Values estimated by a neural network for materials that may not exist.

With ML-r2SCAN+rVV10, we obtain for SiS2(010) [Ibam] grown on Sb2Te3(0001) [R-3m] (remark: this method failed a lab check) a work of interfacial separation of 0.2 J m-2. With ML-r2SCAN+rVV10, we obtain for AuSn(0001) [P63/mmc] grown on InN(11-20) [P63mc] (remark: this method failed a lab check) a work of interfacial separation of 1.8 J m-2.